Estimates for ideal, clean interfaces

- tungsten(110) in contact with Sn-terminated strontium stannate (010): surrogate r2SCAN+rVV10 (remark: this method failed a lab check: a work of adhesion's change between two substrates) ideal work of separation 3.22 J/m²
- strontium(001) in contact with titanium monosilicide (001): surrogate r2SCAN+rVV10 (remark: this method has passed no lab check, and failed one on pairs that react) ideal work of separation 1.38 J/m²
- α2-Ti₃Al(0001)/D03 triiron aluminide (100): surrogate r2SCAN+rVV10 ideal work of separation 3.9 J/m²
- monoclinic Co₂Al₉(011)/hexagonal magnesium(10-11): surrogate r2SCAN+rVV10 ideal work of separation 1.88 J/m²
- Fm-3m ScSb(100) on P213 OsSi(100): surrogate r2SCAN+rVV10 (remark: this method failed a lab check: work of separation) ideal work of separation 2.45 J/m²
- Pt₃Sn(111) in contact with tantalum carbide (001): surrogate r2SCAN+rVV10 (remark: this method has passed no lab check, and failed one on pairs that react) ideal work of separation 2.52 J/m²
- tetragonal titanium diantimonide (110)/monoclinic Pd₅B₂(201): surrogate r2SCAN+rVV10 ideal work of separation 2.58 J/m²
- P4/nmm LaOF(101) on R-3m GaGeTe(0001): surrogate r2SCAN+rVV10 ideal work of separation 0.38 J/m²